Learned estimates of DFT results for materials that may not exist.

crystal; space group; system; functional; remark; ionization energy [eV]
(01-12)-oriented Li6BaF12 surface; R-3m; from the bulk band edges; ML-HSE06 hybrid DFT; -; 9.4
KYP2O7; P21/c; (001) surface, from the bulk band edges; ML-HSE06 hybrid DFT; -; 8.4
Na5Mn3Sb2O10; P1; (13-1) surface, from the bulk band edges; ML-HSE06 hybrid DFT; -; 4.3
(001)-oriented Cd2Na3SbO6 surface; Fddd; from the bulk band edges; ML-HSE06 hybrid DFT; -; 5.6
(105)-oriented Ca2TlCs2Cl7 surface; I4/mmm; from the bulk band edges; ML-HSE06 hybrid DFT; -; 7.2
(11-20)-oriented SnMgO3 surface; R-3; from the bulk band edges; ML-r2SCAN meta-GGA; -; 8.1
PS2; Ibam; (110) surface, from the bulk band edges; ML-r²SCAN+rVV10; -; 5.9
C16H12O2; P21; (100) surface, from the bulk band edges; ML-HSE06 hybrid DFT; -; 5.6
(210)-oriented SnTeS4 surface; P2/m; from the bulk band edges; ML-HSE06 hybrid DFT; -; 6.1
(001)-oriented Ag3CsSe2 surface; C2/m; from the bulk band edges; ML-HSE06 hybrid DFT; -; 2.7
(001)-oriented Mg2O5S surface; C2/m; from the bulk band edges; ML-r2SCAN meta-GGA; -; 8.2
(001)-oriented TlCs5F6 surface; C2/m; from the bulk band edges; ML-HSE06 hybrid DFT; -; 5.5
(101)-oriented ZrPb2O5 surface; I4/mmm; from the bulk band edges; ML-HSE06 hybrid DFT; -; 6.2
(102)-oriented Ga2MgSiP4 surface; I-42m; from the bulk band edges; ML-HSE06 hybrid DFT; -; 5.9
(101)-oriented CsClF surface; I4/mmm; from the bulk band edges; ML-r²SCAN+rVV10; -; 6.1
(01-12)-oriented Zn4MgTe5 surface; R3m; from the bulk band edges; ML-HSE06 hybrid DFT; -; 5.7
(110)-oriented MoScZnS4 surface; Imma; from the bulk band edges; ML-HSE06 hybrid DFT; -; 5.7
PbPr2Ge2S8; P1; (110) surface, from the bulk band edges; ML-HSE06 hybrid DFT; 4f levels left out; 6.4
(0001)-oriented MoAs2Te2 surface; P3m1; from the bulk band edges; ML-HSE06 hybrid DFT; -; 4.9
(001)-oriented Zn2Ge2AsP3 surface; C2; from the bulk band edges; ML-r2SCAN meta-GGA; -; 4.7
(101)-oriented Cu2NaPSe4 surface; I-42m; from the bulk band edges; ML-r2SCAN meta-GGA; -; 4.2
(010)-oriented PdNaF4 surface; P2_1/c; from the bulk band edges; ML-HSE06 hybrid DFT; -; 8.8
(010)-oriented C6H5K2NaO7 surface; P-1; from the bulk band edges; ML-HSE06 hybrid DFT; -; 6.0
C13H13F3O3S; Cc; (10-1) surface, from the bulk band edges; ML-r2SCAN meta-GGA; -; 6.0
(100)-oriented Zn4HgS5 surface; I-4m2; from the bulk band edges; ML-HSE06 hybrid DFT; -; 6.5
Sr3AsN; C2/m; (100) surface, from the bulk band edges; ML-r²SCAN+rVV10; -; 2.4
(010)-oriented Pu3CrRb2O12 surface; C2/m; from the bulk band edges; ML-HSE06 hybrid DFT; -; 6.0
SrLa2FeS5; P4/n; (110) surface, from the bulk band edges; ML-r2SCAN meta-GGA; -; 3.7
(10-1)-oriented HoCaO3 surface; P2_1/c; from the bulk band edges; ML-HSE06 hybrid DFT; 4f levels left out; 6.2
(100)-oriented Sn8Be7MgAs16 surface; I-4; from the bulk band edges; ML-HSE06 hybrid DFT; -; 5.2
MgCd4S5; I-4m2; (001) surface, from the bulk band edges; ML-r²SCAN+rVV10; -; 6.0
(001)-oriented C28H40NiO2P2 surface; P-1; from the bulk band edges; ML-HSE06 hybrid DFT; -; 4.6